Estimates for ideal, clean interfaces

ML-estimated r²SCAN+rVV10 predicts that orthorhombic cesium lead bromide (010) covered by vanadium nitride (100) (remark: this method failed a lab check: work of separation) has a work of separation W_sep of 0.61 J m⁻².

ML-estimated r²SCAN+rVV10 predicts that Pmmn RuB2(001) on I4/mmm XeF2(101) (remark: this method failed a lab check: work of separation) has a work of separation W_sep of 2.55 J m⁻².

ML-estimated r²SCAN+rVV10 predicts that yttrium dihydride (111) covered by vanadium phosphide (10-10) has a work of separation W_sep of 1.83 J m⁻².

ML-estimated r²SCAN+rVV10 predicts that yttrium monoselenide (100) covered by dinickel boride (101) has a work of separation W_sep of 2.54 J m⁻².